ML-r2SCAN+rVV10 gives glassy C$_{63}$N$_{20}$Ti$_{17}$ (3.256 g/cm3) (remark: a learned potential made the glass) a formation energy E$_f$ of 0.14 eV atom⁻¹.
an ML model of a dielectric-dependent hybrid+SOC gives the KTaO$_3$–PbSnO$_3$ heterointerface on K$_{0.5}$Ag$_{0.5}$TaO$_3$(001) (remark: this method failed a lab check) a valence band offset E$_v$(KTaO$_3$) − E$_v$(PbSnO$_3$) of -0.63 eV.
ML-r2SCAN+rVV10 with HSE06 band edges predicts that the trigonal Ge$_2$Sb$_2$Te$_5$(0001)/orthorhombic SrSi$_6$N$_8$(010) heterojunction has a valence band offset E$_v$(Ge$_2$Sb$_2$Te$_5$) − E$_v$(SrSi$_6$N$_8$) of 1.87 eV.
ML-r2SCAN+rVV10 predicts that the (210) surface of Ag2Al2Te3Se (space group C2) has a surface energy of 0.49 J/m^2.
ML-r2SCAN+rVV10 predicts that B2 PrMg(100)/cubic LaAlO$_3$(110) (remark: this method failed a lab check) has a work per unit area to separate the interface into two free surfaces of 1.58 J/m^2.
ML-DFT (r2SCAN) gives amorphous SiO2/HfO2 with an oxide layer of Ta, at 10.9×10¹⁴ cations/cm² (remark: a learned potential made the glass; this method failed a lab check; the HfO2 is largely crystalline) a ΔV$_T$ of -0.220 V.
ML-r2SCAN with hybrid band edges gives the a-Al$_{0.9}$Pr$_{0.1}$O$_{1.5}$–4H-SiC interface (remark: a learned potential made the glass; this method failed a lab check; 4f levels left out) a CBO (Al$_{0.9}$Pr$_{0.1}$O$_{1.5}$ relative to 4H-SiC) of 1.02 eV.
ML-DFT (r2SCAN) predicts that triclinic Sc$_2$TcO$_5$ (space group P$\bar{1}$) has an effective mass of electrons of 4.2 mₑ.